Values estimated by a neural network (not calculations).

We ran ML-r2SCAN on LiMg2ScTe4 (Pmn2_1) and found that its electronic dielectric permittivity εel (r2SCAN meta-GGA) is 5.1.

We ran ML-HSE06 on NbCo2SbO8 (Cmme) and found that its predicted VBM–CBM gap is 2.5 eV.